Values estimated by a neural network for known or invented materials (not simulated directly).

tetragonal PrVO4 (100) (space group I4_1/amd); ML-r²SCAN (remark: 4f levels left out); ionization potential: 7.36 eV
Al1 B12 H12 (1-11) (space group P-1); ML-r2SCAN+rVV10; ionization potential: 5.20 eV
Cu3 In4 O9 (01-12) (space group R32); ML-r²SCAN; ionization potential: 5.28 eV
Ni1 P4 Si3 (010) (space group Pmc2_1); ML-r2SCAN+rVV10; ionization potential: 5.01 eV
LiSc2F7 (space group Cmmm), (110) surface; ML-r²SCAN; ionization potential: 9.82 eV
In3YN4 (space group Cm), (010) surface; ML-r²SCAN; ionization potential: 4.54 eV
LiMgP (space group F-43m), (110) surface; ML-r2SCAN+rVV10; ionization potential: 4.77 eV
B6 Ca1 O12 Sr2 (01-15) (space group R-3); ML-r²SCAN; ionization potential: 6.20 eV
MgSb2Se2S2 (space group C2/m), (001) surface; ML-r²SCAN; ionization potential: 5.56 eV
laurionite-type Sr(OH)I (001); ML-r2SCAN+rVV10; ionization potential: 6.25 eV
Al1 N4 P1 Zn2 (010) (space group Pc); ML-r²SCAN; ionization potential: 5.34 eV
Sr6Ga3PtO12 (space group P-1), (10-1) surface; ML-r²SCAN; ionization potential: 3.23 eV
Cd3 Ga2 In3 Sb3 Te7 Tl2 (101) (space group P-1); ML-r2SCAN+rVV10; ionization potential: 4.85 eV
PbCPH6Br3 (space group Pm), (021) surface; ML-r2SCAN+rVV10; ionization potential: 6.13 eV
Ge1 O6 Pd2 (310) (space group Pbcn); ML-r²SCAN; ionization potential: 7.08 eV
Al2 N4 Na1 Nb1 (111) (space group P2_1); ML-r²SCAN; ionization potential: 4.32 eV